Estimates for ideal, clean interfaces

rhombohedral PtCoO$_2$ (0001) on a TiO$_2$ (100) (P4$_2$/mnm) substrate by surrogate r2SCAN+rVV10 (remark: this method failed a lab check: work of separation) => work of separation 2.12 J/m²
cubic TaN (100) on a cubic YNi$_2$ (111) substrate by surrogate r2SCAN+rVV10 => work of separation 2.52 J/m²
I41/a BaAu2O4(101) on R-3m RbLuO2(0001) by surrogate r2SCAN+rVV10 => work of separation 0.65 J/m²
cubic CsCl (100) on a tetragonal InGaP$_2$ (001) [zincblende (100)] substrate by surrogate r2SCAN+rVV10 => work of separation 0.45 J/m²
AgMg (110)–LaB$_6$ (111) interface by surrogate r2SCAN+rVV10 (remark: this method has passed no lab check, and failed one on pairs that react) => work of separation 1.54 J/m²
trigonal SrZn$_2$P$_2$ (0001) on an orthorhombic SrY$_2$O$_4$ (001) substrate by surrogate r2SCAN+rVV10 => work of separation 0.98 J/m²
Re (0001)–KBr (110) interface by surrogate r2SCAN+rVV10 (remark: this method failed a lab check: a work of adhesion's change between two substrates) => work of separation 0.48 J/m²
tetragonal Mo$_2$N (001) on a tetragonal Ba$_2$CaWO$_6$ (001) substrate by surrogate r2SCAN+rVV10 (remark: this method failed a lab check: work of separation) => work of separation 2.84 J/m²
rhombohedral PdCoO$_2$ (01$\bar{1}$5) on a tetragonal BaS$_3$ (001) substrate by surrogate r2SCAN+rVV10 (remark: this method failed a lab check: work of separation) => work of separation 1.36 J/m²
orthorhombic PdGe (011) on a hexagonal Sr (0001) substrate by surrogate r2SCAN+rVV10 => work of separation 2.16 J/m²
trigonal Ni$_2$In$_3$ (10$\bar{1}$0) on a cubic TaN (100) substrate by surrogate r2SCAN+rVV10 => work of separation 1.9 J/m²
R-3c CaCO3(10-14) on Pnma YScO3(110) by surrogate r2SCAN+rVV10 => work of separation 1.14 J/m²